Estimated by a model fitted to DFT

With surrogate r2SCAN+rVV10, we obtain for TiAl3(101) [I4/mmm] with an Ir(110) [Fm-3m] overlayer a work of separation of 5.29 J/m².
With surrogate r2SCAN+rVV10, we obtain for GaP(110) [F-43m] with a RuO2(100) [P42/mnm] overlayer (remark: this method failed a lab check: work of separation) a work of separation of 1.59 J/m².
Calculations on Mg2Sn(111) [Fm-3m] with a RbLaS2(0001) [R-3m] overlayer with surrogate r2SCAN+rVV10 yield a work of separation of 0.18 J/m².
Calculations on Sb2S3(101) [Pnma] with a PtGe(101) [Pnma] overlayer with surrogate r2SCAN+rVV10 (remark: this method failed a lab check: work of separation) yield a work of separation of 0.98 J/m².